Machine-learning estimates for known or invented materials (not first-principles results)

When the interchange of one Fe atom and one Sr atom in Sr5Fe5O14 in #123 (charge: 0) is calculated with ML-r2SCAN+U, the energy to exchange two nearby atoms is 4.26 eV.
When the interchange of one As atom and one Mg atom in MgBe2As2 in #164 (charge: 0) is calculated with ML-r2SCAN+rVV10, the energy to exchange two nearby atoms is 5.54 eV.
We ran ML-r2SCAN+rVV10 on As and Ge on each other's sites in La4Ge3TeAs2Se in Cm (charge: 0) and found that its energy to exchange two nearby atoms is 0.20 eV.
We ran ML-r2SCAN meta-GGA on the interchange of one At atom and one Be atom in BeAt2O6 in #4 (charge: 0) and found that its energy to exchange two nearby atoms is 2.58 eV.
We ran ML-r2SCAN meta-GGA on the interchange of one Fe atom and one Sn atom in Fe2Sn13 in #2 (charge: 0) and found that its energy to exchange two nearby atoms is 1.51 eV.
When the interchange of one Al atom and one Se atom in AlSe in #160 (charge: 0) is calculated with ML-r2SCAN+rVV10, the energy to exchange two nearby atoms is 4.99 eV.
When the interchange of one Ag atom and one Zn atom in AgZrZn in #99 (charge: 0) is calculated with ML-r2SCAN meta-GGA, the energy to exchange two nearby atoms is 0.00 eV.
When the interchange of one Ru atom and one La atom in La2PdRuO7 in #227 (charge: 0) is calculated with ML-r2SCAN meta-GGA, the energy to exchange two nearby atoms is 3.41 eV.
When the interchange of one Nb atom and one Ba atom in Ba2Nb2O7 in #36 (charge: 0) is calculated with ML-r2SCAN meta-GGA, the energy to exchange two nearby atoms is 4.06 eV.
We ran ML-r2SCAN meta-GGA on the interchange of one Si atom and one V atom in VSi2 in #180 (charge: 0) and found that its energy to exchange two nearby atoms is 4.31 eV.
When Sr and Mg on each other's sites in SrMgF4 in I41/a (charge: 0) is calculated with ML-r2SCAN meta-GGA, the energy to exchange two nearby atoms is 1.43 eV.
When the interchange of one Sb atom and one Li atom in Li2PaSbO6 in #148 (charge: 0) is calculated with ML-r2SCAN meta-GGA, the energy to exchange two nearby atoms is 3.24 eV.
We ran ML-r2SCAN meta-GGA on the interchange of one Pd atom and one Au atom in Mn3Sb2Pd18Au in #123 (charge: 0) and found that its energy to exchange two nearby atoms is 0.05 eV.
When the interchange of one Pd atom and one Zn atom in ZnPdPt3 in #2 (charge: 0) is calculated with ML-r2SCAN meta-GGA, the energy to exchange two nearby atoms is 0.17 eV.
When the interchange of one As atom and one Ni atom in UNi2As2 in #129 (charge: 0) is calculated with ML-r2SCAN meta-GGA, the energy to exchange two nearby atoms is 2.25 eV.
When the interchange of one Au atom and one Ir atom in IrAuGa in #139 (charge: 0) is calculated with ML-r2SCAN meta-GGA, the energy to exchange two nearby atoms is 0.46 eV.
When the interchange of one O atom and one Ba atom in Ba3Ti6O8F4 in #51 (charge: 0) is calculated with ML-r2SCAN+U, the energy to exchange two nearby atoms is 6.60 eV.
When the interchange of one Ca atom and one Hf atom in BaCa3Hf4O14 in #5 (charge: 0) is calculated with ML-r2SCAN meta-GGA, the energy to exchange two nearby atoms is 1.35 eV.
When the interchange of one As atom and one P atom in Al4P3As in #215 (charge: 0) is calculated with ML-r2SCAN+rVV10, the energy to exchange two nearby atoms is -0.04 eV.
When the interchange of one Au atom and one N atom in Au3N in #225 (charge: 0) is calculated with ML-r2SCAN meta-GGA, the energy to exchange two nearby atoms is 2.39 eV.
We ran ML-r2SCAN meta-GGA on the interchange of one Th atom and one Zr atom in ThZrS4 in #65 (charge: 0) and found that its energy to exchange two nearby atoms is 0.17 eV.
We ran ML-r2SCAN+rVV10 on the interchange of one Eu atom and one Sn atom in LiEu2SnSb2 in #6 (charge: 0) and found that its energy to exchange two nearby atoms is 2.51 eV.
We ran ML-r2SCAN meta-GGA on the interchange of one Ge atom and one W atom in WGe2 in #139 (charge: 0) and found that its energy to exchange two nearby atoms is 4.27 eV.
We ran ML-r2SCAN meta-GGA on Hf and Ti on each other's sites in HfTiN2 in Fd-3m (charge: 0) and found that its energy to exchange two nearby atoms is -0.04 eV.